Within ML-HSE06, a-Ga27Se42Si12Te19 (remark: a learned potential made the glass) is found to have a predicted Eg excluding tail states of 2.18 eV.

amorphous Si53Al27Mg20 oxide was studied in ML-r²SCAN (remark: a learned potential made the glass), where its predicted Eg (with band tails) equals 4.41 eV.

amorphous Si25S44Te31 was studied in ML-HSE06 (remark: a learned potential made the glass), where its predicted Eg excluding tail states equals 2.27 eV.

a-Sr0.49Si0.27La0.16Y0.08O1.39 was studied in ML-HSE06 (remark: a learned potential made the glass), where its predicted Eg (with band tails) equals 4.91 eV.

amorphous Se81La19 oxynitride with 32% N was studied in ML-r²SCAN (remark: a learned potential made the glass), where its predicted Eg (with band tails) equals 2.38 eV.

amorphous Al37Y35Si28 oxide was studied in ML-r²SCAN (remark: a learned potential made the glass), where its predicted Eg (with band tails) equals 4.49 eV.

Within ML-r2SCAN+D3, a-Sb18Se9Si29Te44 (remark: a learned potential made the glass) is found to have a predicted Eg excluding tail states of 1.33 eV.

Within ML-r²SCAN, amorphous Si51La49 oxide (remark: a learned potential made the glass) is found to have a predicted Eg (with band tails) of 4.54 eV.

Within ML-r²SCAN, amorphous La43Y40Si17 oxide (remark: a learned potential made the glass) is found to have a predicted Eg (with band tails) of 4.14 eV.

a-As26Ga52Sb22 was studied in ML-HSE06 (remark: a learned potential made the glass), where its predicted Eg excluding tail states equals 1.66 eV.

Within ML-HSE06, amorphous Al56Si29Sr8Ta7 oxide (remark: a learned potential made the glass) is found to have a predicted Eg (with band tails) of 5.37 eV.

Within ML-r2SCAN+D3, a-Se20Si47Te33 (remark: a learned potential made the glass) is found to have a predicted Eg excluding tail states of 1.56 eV.

Within ML-HSE06, a-Si0.93Mg0.07O1.93 (remark: a learned potential made the glass) is found to have a predicted Eg (with band tails) of 6.00 eV.

Within ML-HSE06, a-Si0.5La0.42Ti0.08O1.79 (remark: a learned potential made the glass) is found to have a predicted Eg (with band tails) of 5.07 eV.

amorphous Ge33Ga30As37 was studied in ML-HSE06 (remark: a learned potential made the glass), where its predicted Eg excluding tail states equals 1.80 eV.

Within ML-HSE06, a-Ga32Ge30Se31Te7 (remark: a learned potential made the glass) is found to have a predicted Eg excluding tail states of 1.89 eV.

Within ML-HSE06, a-Sc0.46Si0.43Ti0.11OxNy (N/(N+O) = 0.09) (remark: a learned potential made the glass) is found to have a predicted Eg (with band tails) of 4.07 eV.

a-Ge0.42Ta0.25La0.22Al0.11OxNy (N/(N+O) = 0.06) was studied in ML-HSE06 (remark: a learned potential made the glass), where its predicted Eg (with band tails) equals 4.58 eV.

amorphous As40Sb24Te18Se18 was studied in ML-HSE06 (remark: a learned potential made the glass), where its predicted Eg excluding tail states equals 1.45 eV.

Within ML-r²SCAN, a-Si0.43Y0.36Sr0.11Mg0.1O1.61 (remark: a learned potential made the glass) is found to have a predicted Eg (with band tails) of 4.50 eV.

Within ML-r²SCAN, amorphous Y43Si29Sr28 oxide (remark: a learned potential made the glass) is found to have a predicted Eg (with band tails) of 4.19 eV.

Within ML-HSE06, a-Al0.45Si0.3Ta0.25OxNy (N/(N+O) = 0.2) (remark: a learned potential made the glass) is found to have a predicted Eg (with band tails) of 3.89 eV.

amorphous Al55La39Se6 oxide was studied in ML-HSE06 (remark: a learned potential made the glass), where its predicted Eg (with band tails) equals 5.13 eV.

Within ML-r2SCAN+D3, a-Ge52Sb11Se23Si14 (remark: a learned potential made the glass) is found to have a predicted Eg excluding tail states of 1.26 eV.

Within ML-r2SCAN+D3, a-Ge16Se15Si14Te55 (remark: a learned potential made the glass) is found to have a predicted Eg excluding tail states of 1.14 eV.

a-As19Ge56Sb25 was studied in ML-r2SCAN+D3 (remark: a learned potential made the glass), where its predicted Eg excluding tail states equals 1.17 eV.

Within ML-r2SCAN+D3, amorphous As28Sb21Si5Te46 (remark: a learned potential made the glass) is found to have a predicted Eg excluding tail states of 1.04 eV.

amorphous Si0.97Ta0.03Ox was studied in ML-HSE06 (remark: a learned potential made the glass), where its predicted Eg (with band tails) equals 6.26 eV.

Within ML-HSE06, amorphous Si0.71Sc0.22Mg0.07Ox (remark: a learned potential made the glass) is found to have a predicted Eg (with band tails) of 5.66 eV.

Within ML-HSE06, a-Si0.71Y0.16Sr0.13O1.79 (remark: a learned potential made the glass) is found to have a predicted Eg (with band tails) of 5.70 eV.

a-Si0.81Al0.14Ti0.05O1.93 was studied in ML-r²SCAN (remark: a learned potential made the glass), where its predicted Eg (with band tails) equals 3.60 eV.

Within ML-r²SCAN, amorphous Se58Y36Sc6 oxynitride with 12% N (remark: a learned potential made the glass) is found to have a predicted Eg (with band tails) of 2.97 eV.